{"compound": "Au7Ge", "space_group": "Fm-3m", "method": "ML-GGA-PBEsol", "phonon-limited resistivity at 300 K [μΩ cm]": 18}
{"compound": "Ti2N2Te", "space_group": "P63/mmc", "system": "(10-10) surface plane", "method": "ML-r²SCAN+rVV10", "surface energy [J/m2]": 0.8}
{"compound": "SnSe", "space_group": "Pnma", "method": "ML-r²SCAN+rVV10", "mean lattice thermal conductivity with one isotope of each element at 300 K by the Boltzmann equation in r2SCAN [W/(m K)]": 1.9}
{"compound": "CdSnAs2", "space_group": "I-42d", "system": "(101) surface plane, from the bulk band edges", "method": "ML-r²SCAN+rVV10", "ionization energy [eV]": 4.7}